Estimated by a model fitted to DFT

hexagonal Nb3Te4(10-10)/hexagonal YB2(10-10) stack / estimated r2SCAN+rVV10 / separation work 2.62 J m⁻²
tetragonal TiAl(001)/L10 MnPt(001) stack / estimated r2SCAN+rVV10 / separation work 5.05 J m⁻²
cubic TmMg(110)/ferroelectric orthorhombic ZrO2(210) stack / estimated r2SCAN+rVV10 (remark: this method failed a lab check: work of separation) / separation work 1.99 J m⁻²
trigonal SrMg2As2(0001)/orthorhombic Sb2S3(100) stack / estimated r2SCAN+rVV10 / separation work 0.42 J m⁻²
bcc W(110)/tetragonal Nb3Si2(100) stack / estimated r2SCAN+rVV10 / separation work 4.41 J m⁻²
tetragonal AgInSe2(110)/tetragonal MnO2(100) stack / estimated r2SCAN+rVV10 / separation work 0.84 J m⁻²
fcc Pt(100)/tetragonal NbP(101) stack / estimated r2SCAN+rVV10 / separation work 4.74 J m⁻²
interface between NiAl(110) and B-terminated CuAl2-type W2B(001) / estimated r2SCAN+rVV10 (remark: this method has passed no lab check, and failed one on pairs that react) / ideal work of separation (W_sep) 3.57 J m⁻²
monoclinic CuAl(001)/tetragonal SrGa4(112) stack / estimated r2SCAN+rVV10 / separation work 2.11 J m⁻²
cubic BaZrO3(110)/cubic TiPtGe(110) stack / estimated r2SCAN+rVV10 / separation work 2.48 J m⁻²
fcc Cu(111)/cubic TiPtSn(110) stack / estimated r2SCAN+rVV10 (remark: this method failed a lab check: work of separation) / separation work 3 J m⁻²
R-3m RbLuSe2(0001) on Pm-3m SrZrO3(100) / estimated r2SCAN+rVV10 / separation work 0.41 J m⁻²
Os(0001) on Al-ended V2AlC(0001) (211 MAX structure) / estimated r2SCAN+rVV10 (remark: this method has passed no lab check, and failed one on pairs that react) / ideal work of separation (W_sep) 4.65 J m⁻²
cubic HfRu(110)/monoclinic Co2Al9(001) stack / estimated r2SCAN+rVV10 / separation work 3.99 J m⁻²
orthorhombic Cs2S3(010)/rhombohedral LaAlO3(10-14) stack / estimated r2SCAN+rVV10 / separation work 0.4 J m⁻²
B2 YAg(100)/cubic CuI(100) stack / estimated r2SCAN+rVV10 (remark: this method failed a lab check: work of separation) / separation work 1.54 J m⁻²